# Properties predicted by machine learning for materials that may not exist

[ML-r2SCAN+rVV10] As3 Li1 Si8(30-1) surface in No. 11, from the bulk band edges: ionisation energy = 4.85 eV
[ML-DFT-HSE06] Ba4 Cu2 O7(31-1) surface in No. 12, from the bulk band edges: ionisation energy = 4.91 eV
[ML-DFT-r2SCAN] K2 Mn1 Rh2 S6(31-1) surface in No. 12, from the bulk band edges: ionisation energy = 4.91 eV
[ML-r2SCAN+rVV10] S1 Se3 Sn4(1-20) surface in No. 2, from the bulk band edges: ionisation energy = 4.89 eV
[ML-r2SCAN+rVV10] Cl3 Rb1 Sn1(01-12) surface in No. 161, from the bulk band edges: ionisation energy = 5.65 eV
[ML-r2SCAN+U] Ba1 Cu1 O7 V2(101) surface in No. 62, from the bulk band edges: ionisation energy = 6.74 eV
[ML-DFT-HSE06] Dy2ScNbO7 in Imma, (101) surface, from the bulk band edges (remark: 4f levels left out): ionisation energy = 7.08 eV
[ML-r2SCAN+U] Cr1 Na1 O7 V2(110) surface in No. 5, from the bulk band edges: ionisation energy = 7.01 eV
[ML-DFT-r2SCAN] Cs3 Na1 O4 Ti1(010) surface in No. 14, from the bulk band edges: ionisation energy = 3.26 eV
[ML-DFT-HSE06] Ca2Zn2Te3Se in C2, (101) surface, from the bulk band edges: ionisation energy = 5.73 eV
[ML-DFT-r2SCAN] NaBaH3 in Pnma, (210) surface, from the bulk band edges: ionisation energy = 4.55 eV
[ML-DFT-r2SCAN] Cr1 Mg2 O18 S2 Sr6 Ta1(13-3) surface in No. 9, from the bulk band edges: ionisation energy = 4.84 eV
[ML-DFT-r2SCAN] Ga1 N5 Sr6(10-12) surface in No. 193, from the bulk band edges: ionisation energy = 2.33 eV
[ML-r2SCAN+rVV10] Ge1 Se2(110) surface in No. 122, from the bulk band edges: ionisation energy = 6.05 eV
[ML-DFT-HSE06] F21 Ga2 Ni1 Sr6(11-1) surface in No. 1, from the bulk band edges: ionisation energy = 9.28 eV
[ML-DFT-r2SCAN] Ag1 Cu1 F6(32-51) surface in No. 148, from the bulk band edges: ionisation energy = 9.56 eV
[ML-DFT-r2SCAN] F8 Sn1 Sr2(20-1) surface in No. 12, from the bulk band edges: ionisation energy = 9.40 eV
[ML-DFT-r2SCAN] Mg1 O3 Ti1(01-12) surface in No. 148, from the bulk band edges: ionisation energy = 6.81 eV
[ML-DFT-r2SCAN] Cs1 Cu3 Er2 S5(130) surface in No. 63, from the bulk band edges (remark: 4f levels left out): ionisation energy = 4.19 eV
[ML-DFT-r2SCAN] Bi2 Cu5 Ge4 O15(010) surface in No. 15, from the bulk band edges: ionisation energy = 5.61 eV
[ML-DFT-HSE06] MgAsO3F·3H2O(010) surface in No. 2, from the bulk band edges: ionisation energy = 8.49 eV
[ML-DFT-HSE06] As1 Li1 Se2(10-110) surface in No. 166, from the bulk band edges: ionisation energy = 5.22 eV
[ML-DFT-r2SCAN] Cu1 F3 Li1(111) surface in No. 14, from the bulk band edges: ionisation energy = 6.95 eV
[ML-DFT-HSE06] Au1 Ba4 K1 S4(001) surface in No. 139, from the bulk band edges: ionisation energy = 4.48 eV